Machine-learning estimates for possibly hypothetical materials:

| compound | symmetry | system | functional | result |
|---|---|---|---|---|
| orthorhombic In2SeTe2 (110) surface | Imm2 | - | an ML model of the study of adsorption in HSE06 (starting from r2SCAN+rVV10's structures) | ΔE_S* (HSE06) 0.41 eV |
| orthorhombic Sn2SrY (001) surface | Pmma | - | ML-r2SCAN | energy of hydrogen adsorption with the regularized-restored SCAN (r²SCAN) functional -0.14 eV |
| triclinic Be2MgTe5Zn2 (-111) surface | P1 | - | an ML model of the study of adsorption in HSE06+D4 (starting from r2SCAN+rVV10's structures) | HSE06-D4 adsorption energy of CO -0.78 eV |
| YPt3Al9 | R32 | (10-14) surface | an ML model of the study of adsorption in HSE06 (starting from r2SCAN's structures) | ΔE_H* (HSE06) -0.47 eV |
| trigonal Ga13Ni14SnSr2 (0001) surface | P-3m1 | - | ML-r2SCAN | NH3 adsorption energy (r2SCAN) -0.81 eV |
| hexagonal CPdTi2 (10-10) surface | P63/mmc | - | ML-r2SCAN | H2O adsorption energy (r2SCAN) -1.02 eV |
| tetragonal CoMnNa5Ta (112) surface | P4/mmm | - | ML-RPBE | Cl adsorption energy (RPBE) -2.11 eV |
| trigonal La9N2Sn3 (0001) surface | P-3m1 | - | an ML model of the study of adsorption in HSE06+D4 (starting from r2SCAN's structures) | HSE06-D4 Ead of H -1.03 eV |
| tetragonal B4Co10GaGeMn2Ta2 (111) surface | P4/mbm | - | ML-RPBE | H adsorption energy (RPBE) -0.65 eV |
| ZnRuO4 | Cmmm | (010) surface | ML-r2SCAN | H2O adsorption energy (r2SCAN) -0.70 eV |
| Mn7C | P2/m | (21-2) surface | an ML model of the study of adsorption in HSE06+D4 (starting from r2SCAN's structures) | HSE06-D4 adsorption energy of CO -2.01 eV |
| orthorhombic Al9Au4Co8Cu2Zr (031) surface | Imma | - | ML-RPBE | C adsorption energy (RPBE) 2.05 eV |
| rhombohedral CaSeTeY (10-14) surface | R3m | - | ML-r2SCAN | H2O adsorption energy (r2SCAN) -0.97 eV |
| tetragonal O2Th (110) surface | P42/mnm | - | an ML model of the study of adsorption in HSE06 (starting from r2SCAN's structures) | adsorption energy E_ads of HCOO calculated with the HSE06 hybrid functional -0.12 eV |
| SnGe2 | P-1 | (1-10) surface | an ML model of the study of adsorption in HSE06 (starting from r2SCAN+rVV10's structures) | ΔE_S* (HSE06) -0.51 eV |
| cubic AlO6Sc3 (111) surface | Ia-3 | - | an ML model of the study of adsorption in HSE06+D4 (starting from r2SCAN's structures) | HSE06-D4 Ead of H 0.54 eV |
| orthorhombic GeIn2N4Zn (110) surface | Pmn21 | - | an ML model of the study of adsorption in HSE06+D4 (starting from r2SCAN's structures) | HSE06-D4 Ead of S -0.50 eV |
| monoclinic CsP2S6Tl (20-1) surface | C2 | - | an ML model of the study of adsorption in HSE06+D4 (starting from r2SCAN+rVV10's structures) | HSE06-D4 Ead of O 1.91 eV |
| tetragonal Al6Co5Mn (221) surface | P4/mmm | - | an ML model of the study of adsorption in HSE06 (starting from r2SCAN's structures) | adsorption energy E_ads of OH calculated with the HSE06 hybrid functional -0.96 eV |
| ZrMoC2 | R-3m | (01-12) surface | ML-r2SCAN | OH adsorption energy (r2SCAN) -1.22 eV |
| orthorhombic AgCe2N (010) surface | Cmcm | - | an ML model of the study of adsorption in HSE06+D4 (starting from r2SCAN's structures) | HSE06-D4 Ead of Cl -2.73 eV |
| Ir2Be | P-3m1 | (10-12) surface | ML-r2SCAN | energy of nitrogen adsorption with the regularized-restored SCAN (r²SCAN) functional -0.97 eV |
| Ca4TaNbIn2O12 | P21/c | (100) surface | ML-RPBE | Cl adsorption energy (RPBE) -0.29 eV |
| monoclinic Al6Ge2Si3Te5 (30-2) surface | C2 | - | ML-RPBE | O adsorption energy (RPBE) -0.90 eV |